Machine-learning estimates, not calculations

1. SnO2 (tin dioxide) (P42/mnm), V_O-mediated S_O diffusion, rutile, q=0: surrogate r²SCAN migration barrier 3.04 eV
2. ZrO2 (zirconia) (P21/c), Sn interstitial migration, monoclinic, q=+2: ML-estimated r²SCAN migration barrier 2.4 eV
3. TiO2 (titanium dioxide) (P42/mnm), Co interstitial migration, rutile, q=+2: ML-HSE migration barrier 0.9 eV
4. Ga2O3 (gallium oxide) (C2/m), Pd interstitial migration, β-phase, q=+3: ML-r²SCAN migration barrier 0.91 eV
5. ZnTe (zinc telluride), Ti interstitial migration, q=+3: ML-HSE migration barrier 1.5 eV
6. MoS2 (molybdenum disulfide) (P63/mmc), Nb interstitial migration, bulk 2H, q=0: surrogate r²SCAN migration barrier 1.53 eV
7. Al2O3 (alumina) (C2/m), V_Al-mediated Nb_Al diffusion, θ-phase, q=-1: surrogate HSE migration barrier 2.82 eV
8. BN (boron nitride) (P63/mmc), I interstitial migration, hexagonal, q=+1: ML-estimated r²SCAN migration barrier 0.21 eV
9. Si3N4 (silicon nitride) (P63/m), Mn interstitial migration, β-phase, q=+1: ML-estimated HSE migration barrier 0.24 eV
10. GaAs (gallium arsenide), vanadium interstitial migration, q=0: surrogate r²SCAN migration barrier 1.14 eV
11. AlN (aluminum nitride), Pt interstitial migration, q=+1: surrogate HSE migration barrier 1.12 eV
12. HfSiO4 (hafnium silicate) (I41/amd), Pd interstitial migration, zircon-type, q=+4: ML-estimated r²SCAN migration barrier 1.21 eV